{"compound": "spinel magnesium orthogermanate", "system": "substitutional Ga on the Ge site (Ga_Ge)", "method": "ML-HSE06", "remark": "further charges may be stable", "transition level above valence band (0/-1) [eV]": 1.15}
{"compound": "LiCaAsO4", "space_group": "Imma", "method": "ML-r2SCAN", "mean lattice thermal conductivity with one isotope of each element at 300 K by the Boltzmann equation in r2SCAN [W/(m K)]": 4.8}